Values estimated by a neural network for real and hypothetical materials (not calculations):

At the ML-r²SCAN on a learned potential's paths level, Ge hopping between interstitial positions in Ca₈ZrGe₈Au₇ [Pnma] (path: the easiest) shows a barrier height for migration of 0.6 eV.
At the ML-HSE06 on a learned potential's paths level, vacancy-mediated S self-diffusion in MgS [P6₃mc] (ion charge: -2, path: the easiest) shows a barrier height for migration of 1.3 eV.
According to ML-HSE06 on a learned potential's paths, Ag migration by the interstitial mechanism in Ag3CuSi2Te6 [P1] (charge: 1, path: the easiest) has a barrier height for migration of 0.2 eV.
At the ML-r²SCAN on a learned potential's paths level, V migration by the vacancy mechanism in V2C [Pbcn] (path: the easiest) shows a barrier height for migration of 1.9 eV.
According to ML-r²SCAN on a learned potential's paths, vacancy-mediated O self-diffusion in fluorite PuO₂ (ion charge: -2, path: the easiest) has a barrier height for migration of 0.6 eV.
At the ML-r²SCAN on a learned potential's paths level, vacancy-mediated N self-diffusion in Ti₃AsN [Cmcm] (path: the easiest) shows a barrier height for migration of 3.0 eV.
At the ML-r²SCAN+rVV10 on a learned potential's paths level, vacancy-mediated Si self-diffusion in Cs₉Si₂GeSe₉ [C2/m] (ion charge: 2, path: the easiest) shows a barrier height for migration of 1.5 eV.
According to ML-HSE06 on a learned potential's paths, vacancy-mediated Ba self-diffusion in Ba₃O₂(O₂) [C2/m] (ion charge: 2, path: the easiest) has a barrier height for migration of 1.0 eV.